Estimates from a network trained on simulations (not first-principles results)

| formula | space group | method | electron effective mass along c [m₀] |
|---|---|---|---|
| RbKZn₂AsP | P3m1 | ML-r2SCAN+rVV10 | 0.49 |
| Rb₃Ag₃HgSO₃ | C2 | ML-r2SCAN+rVV10 | 0.83 |
| SrPa2Te6 | P-31m | ML-r2SCAN+rVV10 | 16.5 |
| Hf₃Sn₄Ge₂Mo₆O₂₆ | I4mm | ML-r2SCAN+rVV10 | 7.7 |
| K₃NaV₂O₇ | C2/m | ML-r2SCAN | 6.7 |
| Rb3K2CuSb2 | R-3m | ML-r2SCAN+rVV10 | 0.217 |
| K₃LiTaAgSe₂O₁₁ | P3̄m1 | ML-r2SCAN | 1.30 |
| HfHI₃ | Ima2 | ML-r2SCAN+rVV10 | 1.57 |
| potassium bismuth sulfide | P2₁/c | ML-r2SCAN+rVV10 | 0.42 |
| KSrCl₂Br | Cmcm | ML-r2SCAN+rVV10 | 0.47 |
| LiY(SO₄)₂ | I4̄ | ML-r2SCAN | 13.5 |
| Ra₂NCl | R3̄m | ML-r2SCAN+rVV10 | 0.53 |
| orthorhombic zinc monoarsenide | - | ML-r2SCAN | 0.221 |
| Rb₂NbOs₂Br₄ | Fmmm | ML-r2SCAN+rVV10 | 2.14 |
| CsGaCl₅ | C2/c | ML-r2SCAN+rVV10 | 6.5 |
| AgGaBr5 | C2/c | ML-r2SCAN+rVV10 | 2.17 |
| SrSnF₄ | P4/nmm | ML-r2SCAN+rVV10 | 5.1 |
| SrCaBi₄S₈ | R3m | ML-r2SCAN | 0.65 |
| K₂MgGeS₄ | I4̄2m | ML-r2SCAN+rVV10 | 0.50 |
| KGeAs | P6₃mc | ML-r2SCAN+rVV10 | 0.242 |
| In6Al2SiSe14 | P3 | ML-r2SCAN+rVV10 | 0.237 |
| ScCr(AlO₃)₂ | R3̄ | ML-r2SCAN+U | 4.7 |
| Eu2H2BrCl | P4mm | ML-r2SCAN | 0.78 |
| KScSi | P6̄m2 | ML-r2SCAN | 1.55 |